Predictions of a model fitted to DFT for materials that may not exist:

| formula | method | remark | gate electrode EWF [eV] |
|---|---|---|---|
| ZrO$_2$ covered by largely disordered Zr$_3$Cr, with 4.5 O/nm² at the interface | ML-DFT (r2SCAN) | a learned potential made the glass; this method failed a lab check | 3.56 |
| ZrO$_2$ covered by crystalline CdNbN$_2$, with 2 O/nm² at the interface | ML-DFT (r2SCAN) | a learned potential made the glass; this method failed a lab check | 4.14 |
| Al$_2$O$_3$ covered by Al$_3$Zr, with 4.5 O/nm² at the interface | ML-DFT (r2SCAN) | a learned potential made the glass; this method failed a lab check | 3.67 |
| ZrO$_2$ covered by Zr$_3$Sb | ML-DFT (r2SCAN) | a learned potential made the glass; this method failed a lab check | 3.67 |